Surrogate-model predictions

Cl on O's site next to Ge on Zn's site in zincite (ZnO) was studied in ML-predicted HSE06, where its complex binding energy with E_F at the conduction band's bottom equals 0.05 eV. Within ML-estimated HSE06, interstitial Cl next to interstitial Li in h-BN is found to have a binding energy (positive if they attract) (Cl_i(-1) + Li_i(+1) → Cl_i–Li_i(0)) of 2.07 eV. Within surrogate HSE06, a complex of Mg at an In site and Si replacing an O atom in bixbyite In2O3 (Ia-3) is found to have a fixed-charge binding energy (q = +3) of 2.56 eV. Sn replacing a C atom paired with interstitial Cu in C (Fd-3m) was studied in surrogate HSE06, where its neutral-state association energy equals 0.05 eV. Within ML-HSE06, Bi on the C sublattice with As occupying one Si site as its nearest neighbour in 4H-SiC is found to have a binding energy in the neutral charge state of 1.55 eV. A complex of Si substituting for Sr and a F_i interstitial in tetragonal SrTiO3 was studied in ML-HSE06, where its binding energy (positive if they attract) (Si_Sr(+2) + F_i(-1) → Si_Sr–F_i(+1)) equals 0.5 eV. The B_Al-F_O pair in theta-Al2O3 was studied in surrogate HSE06, where its complex binding energy, B_Al(0) + F_O(+1) → B_Al–F_O(+1) equals 0.55 eV. The nearest-neighbour pair of the Na-on-Zn substitution and the Sb_Zn substitutional defect in InGaZnO4 (P2/m) (an ordered alloy) was studied in estimated HSE06, where its energy gain upon Na_Zn(-1) + Sb_Zn(+2) → Na_Zn–Sb_Zn(+1) equals 0.77 eV. The 1NN complex of an extra Ni atom between lattice sites with the Zr-on-Hf substitution in polar orthorhombic HfO2 was studied in estimated HSE06, where its defect-pair binding energy for Zr_Hf(0) + Ni_i(+3) → Zr_Hf–Ni_i(+3) equals 0 eV. The O vacancy beside Ag substituting for Si in hafnon (HfSiO4) was studied in estimated HSE06, where its binding energy (positive if they attract) (Ag_Si(0) + v_O(+2) → Ag_Si–v_O(+2)) equals 2.2 eV. Zn on Al's site next to interstitial Na in 2H-AlN was studied in estimated HSE06, where its binding energy (positive if they attract) (between neutral defects) equals 5.56 eV. Within ML-estimated HSE06, I in place of one O atom next to Y in place of one Si atom in alpha-quartz SiO2 is found to have a binding energy (positive if they attract) (I_O(+2) + Y_Si(+1) → I_O–Y_Si(+3)) of 3.33 eV.